Machine-learning estimates, not calculations

ML-estimated HSE06 run on zinc-blende InP (F-43m), yttrium on the indium site beside a gallium atom occupying an indium site finished: binding energy at E_F = the valence band's top = 0.02 eV
ML-predicted HSE06 run on rutile GeO2, Li interstitial beside In at a Ge site finished: binding energy (attraction positive) for In_Ge(0) + Li_i(+1) → In_Ge–Li_i(+1) = 0.21 eV